Predictions of a model fitted to DFT for materials that may not exist:

crystal	symmetry	case	functional	result
ZnGeAsP	Cc	-	ML-HSE06 hybrid DFT	birefringence Δn 0.05
Ta4Ir2Zn3	No. 12	-	ML-r2SCAN meta-GGA	interband ε2 at 0.75 eV 46
MgTaCuSnS4	Cm	at 300 K	ML-r2SCAN meta-GGA	κL at 100 nm grain size 1.1 W/m·K
LaSi2	P6/mmm	-	ML-r2SCAN meta-GGA	ratio of absorption cross-section to particle volume for a small sphere suspended in water at wavelengths of 400 to 700 nm 20 μm²/μm³